| formula | space group | theory | m_h* (DOS) [m₀] |
|---|---|---|---|
| LiAlP2S6 | C2 | ML-r²SCAN+rVV10 | 3.11 |
| CoAl2BO6 | Pnma | ML-r²SCAN+U | 10.5 |
| Ba2SrF6 | Immm | ML-r²SCAN | 11.3 |
| KInCl3 | P-3 | ML-r²SCAN+rVV10 | 8.2 |
| Na2InMoF6 | Pmmn | ML-r²SCAN+U | 4.4 |
| Na2GeN2 | Ibam | ML-r²SCAN | 3.30 |
| PrGaO3 | Pnma | ML-r²SCAN | 5.6 |
| C5H5HgN4 | Pca21 | ML-r²SCAN+rVV10 | 6.2 |
| GdTa3O9 | Pnma | ML-r²SCAN | 3.09 |
| CuCrSnSe4 | Imma | ML-r²SCAN | 1.41 |
| SrZn2OsH8 | P-3m1 | ML-r²SCAN | 4.4 |
| Lu2GaCrO6 | R3 | ML-r²SCAN+U | 6.2 |
| Sr2AsI | R-3m | ML-r²SCAN+rVV10 | 5.7 |
| chalcopyrite-type zinc tin antimonide | - | ML-r²SCAN+rVV10 | 0.59 |
| CdGe2Cl6 | P3m1 | ML-r²SCAN+rVV10 | 6.9 |
| Ba2OSe | Cmc21 | ML-r²SCAN+rVV10 | 2.92 |